Surrogate-model predictions

| crystal | theory | remark | result |
|---|---|---|---|
| film of Pd (111) on ZnTiO3 (0001) | ML-predicted r²SCAN+rVV10 | this method failed a lab check: a work of adhesion's change between two substrates | work of separation (WoS) 1.3 J m⁻² |
| In(101) on ThO2(110) (fluorite structure) | ML-predicted r²SCAN+rVV10 | this method failed a lab check: a work of adhesion's change between two substrates | work of separation (WoS) 0.8 J m⁻² |
| 1T'-MoTe2 (001)/orthorhombic Co2Si (101) interface | ML-predicted r²SCAN+rVV10 | - | work of interfacial separation 1.5 J m⁻² |
| P21/m Ta2Se3(10-1) on R-3m CdCl2(0001) | ML-predicted r²SCAN+rVV10 | this method failed a lab check: work of separation | work of interfacial separation 0.2 J m⁻² |
| orthorhombic CuTe (001)/hexagonal Ti (10-10) interface | ML-predicted r²SCAN+rVV10 | - | work of interfacial separation 2.3 J m⁻² |
| tetragonal InBi (001)/rhombohedral RbSmS2 (0001) interface | ML-predicted r²SCAN+rVV10 | this method failed a lab check: work of separation | work of interfacial separation 0.2 J m⁻² |
| tetragonal FePt (001)/rhombohedral KLaO2 (0001) interface | ML-predicted r²SCAN+rVV10 | this method failed a lab check: work of separation | work of interfacial separation 0.5 J m⁻² |
| Heusler Co2FeSi (110)/perovskite NdRhO3 (100) interface | ML-predicted r²SCAN+rVV10 | this method failed a lab check: work of separation | work of interfacial separation 2.9 J m⁻² |